ML estimates for real and hypothetical materials (not first-principles results):

| Crystal | Symmetry | Functional | Interband contribution to ε_2 at 5 eV |
|---|---|---|---|
| Y8SiIn4S3 | Pm | ML-DFT-r2SCAN | 6.9 |